Cu3Se2 on c-BN(001) by ML-r2SCAN with HSE06 band edges (remark: this method failed a lab check) => n-type Schottky barrier height 3.6 eV
Ni3Pd3Zr2 (Pmmm) by ML-r2SCAN meta-GGA => bulk modulus 189 GPa
amorphous Y52As42Ta6 oxynitride with 34% N by an ML model of a learned potential => volumetric mass density 5.1 g/cc
KRbBaPtS4 (I-4) by ML-HSE06 hybrid DFT => estimated band gap 1.2 eV
amorphous tin hafnium tungsten oxide (Hf/(Sn+Hf+W) = 0.13, W/(Sn+Hf+W) = 0.11) by ML-r2SCAN meta-GGA (remark: a learned potential made the glass) => static k value 15
AgZn2GaSe4 (I-42m) by ML-r2SCAN meta-GGA => ion-clamped dielectric constant (r²SCAN) 7.0
Nd3AlO7 (Amm2), at 300 K by ML-r2SCAN meta-GGA => lattice thermal conductivity without isotope scattering 3 W/mK
V2C(110) (ζ-Fe2N structure) covered by Pb(111) by ML-r2SCAN+rVV10 (remark: this method failed a lab check) => work of separation 2.3 J/m2
Y2AuCu2 (P4/mbm), Cu_i migration, path: the easiest by ML-r2SCAN on a learned potential's paths => migration energy 0.2 eV
amorphous Pb–Si–Se (24 at.% Pb, 30 at.% Si and 46 at.% Se) by ML-r2SCAN+rVV10 (remark: a learned potential made the glass) => E_form -0.3 eV per atom
In(001)/h-BN monolayer contact by ML-r2SCAN+rVV10 => rigid work of separation 0.3 J/m2
interface of InGaP (In fraction 0.75) with In0.8125Ga0.1875As0.3125P0.6875 on GaAs(001) by ML-HSE06+SOC (remark: this method failed a lab check) => valence-band offset (In0.75Ga0.25P minus In0.8125Ga0.1875As0.3125P0.6875) -0.3 eV
P6422 TaSi2(10-11) on P63/mmc BN(0001) by ML-r2SCAN+rVV10 with HSE06 band edges (remark: this method failed a lab check) => n-type Schottky barrier height 3.0 eV
GaHfO2 (P3m1) by ML-r2SCAN meta-GGA => E_f -2.5 eV per atom
Al(IO3)F2 (P63), (10-10) surface, from the bulk band edges by ML-HSE06 hybrid DFT => VBM depth below vacuum 10.0 eV
Zn4Nb3Al (Im-3m), (100) face by ML-r2SCAN meta-GGA => surface energy σ 2.0 J/m2
Hg4Ti3O10 (Fmm2), nitrogen at the oxygen position by ML-r2SCAN with HSE06 band edges (remark: further charges may be stable) => (+1/0) level relative to the valence band maximum 1.0 eV
Sc2AlB2 (Cmmm), (511) face by ML-r2SCAN meta-GGA => DFT-r2SCAN adsorption energy of atomic fluorine -2.8 eV
CsCr3Se3 (P6_3/m) by ML-HSE06 hybrid DFT => high-frequency dielectric constant ε∞ 6.2
cubic Zn3N2, (111) face by ML-r2SCAN+rVV10 => VBM depth below vacuum 4.2 eV
amorphous Al2O3/HfSi3 interface by ML-r2SCAN meta-GGA (remark: a learned potential made the glass; this method failed a lab check) => gate electrode EWF 4.1 eV
Ta(110)/MoTe2 monolayer contact by ML-r2SCAN+rVV10 with HSE06 band edges (remark: this method failed a lab check) => n-type Schottky barrier height 0.7 eV
interface of AlGaP (Al fraction 0.25) with InAlP (In fraction 0.25) on GaAs(001) by ML-HSE06+SOC (remark: this method failed a lab check) => valence-band offset (Al0.25Ga0.75P minus In0.25Al0.75P) 0.4 eV
Gd2Ru3Co5 (Ibam) by ML-r2SCAN meta-GGA => E_f -0.1 eV per atom